{"formula": "BaZn3Al2 intermetallic", "sg": "Pnma", "xc": "ML-DFT (r2SCAN)", "stiffness coefficient c44 [GPa]": 39.0}
{"formula": "Ba3Ta2Zn3WO14", "sg": "P2/m", "case": "at 300 K", "xc": "ML-DFT (r2SCAN)", "Λ_median of heat-carrying phonons [nm]": 20.3}
{"formula": "ordered Zr2In0.5Ga0.5", "sg": "P4/mcc", "xc": "ML-DFT (r2SCAN)", "lowest plasma frequency ω_p [eV]": 3.00}
{"formula": "La4RuRh2 intermetallic", "sg": "C2/m", "xc": "ML-DFT (r2SCAN)", "stiffness coefficient c12 [GPa]": 47}